Rough figures, taken from calculations and perturbed at random

monoclinic HfO2 (space group P21/c), nearest-neighbor pair of a silicon atom occupying a hafnium site and lutetium substituting for hafnium | approximate HSE06 (remark: some electrons of Lu_Hf–Si_Hf(-3) may be the host's own; some electrons of Si_Hf(-2) may be the host's own) | binding energy (positive if they attract) (Lu_Hf(-1) + Si_Hf(-2) → Lu_Hf–Si_Hf(-3)) -0.29 eV